WMoBiO10 [P21/m] / ML-r2SCAN+rVV10 / hole mass 5.0 m_e
HgBiV2O6 [Fm-3m] / ML-r2SCAN+rVV10 / predicted bandgap 0.00 eV
interface between Rh and a-ZrO2, with 7 interfacial O atoms per nm² / ML-DFT-r2SCAN (remark: a learned potential made the glass) / unrelaxed W_sep 1.85 J m⁻²
amorphous Ti59Zr25Si9Al7 oxide / ML-DFT-r2SCAN (remark: a learned potential made the glass) / static relative permittivity ε_r 22.6
InAuPdTi [F-43m] / ML-DFT-r2SCAN / compression modulus 149 GPa
AgZr2HfN2 [P63/mmc], neutral N-site vacancy, under nitrogen-rich conditions / ML-DFT-r2SCAN / formation enthalpy 4.26 eV
monolayer GaS on Sc(0001) / ML-r2SCAN+rVV10 with HSE06 band edges (remark: this method failed a lab check) / barrier height Φ_Bn 1.62 eV
amorphous Si60Ti23Al17 oxide / ML-DFT-r2SCAN (remark: a learned potential made the glass) / predicted bandgap with tail states 3.20 eV
Al2Ge2AsP [Pmn21] / ML-DFT-HSE06 / predicted bandgap 1.28 eV
Au3AgBa4 [Pm] / ML-DFT-r2SCAN / elastic shear modulus 13.1 GPa
BiSb2Se5 [P21/m] / ML-r2SCAN+rVV10 / compression modulus 27.8 GPa
interface of AlGaAs (75% Al) with AlAs, strained to InP (001) / ML-HSE06 with spin–orbit coupling (remark: this method failed a lab check) / valence-band offset (Al0.75Ga0.25As minus AlAs) 0.15 eV
SrLaW2ON5 [Cm], (11-2) surface / ML-DFT-r2SCAN / surface formation energy 1.36 J m⁻²
MnNi3O4 [P63], interstitial Ni, under the most favorable growth conditions for the defect / ML-r2SCAN with HSE06 band edges (remark: further charges may be stable) / midgap formation energy 3.27 eV
BeMn on amorphous Al2O3 / ML-DFT-r2SCAN (remark: a learned potential made the glass; this method failed a lab check) / WF_eff 3.83 eV
glassy GeSbSeS (atomic ratio Ge:Sb:Se:S = 27:17:16:40) / ML-DFT-r2SCAN (remark: a learned potential made the glass) / static relative permittivity ε_r 15.0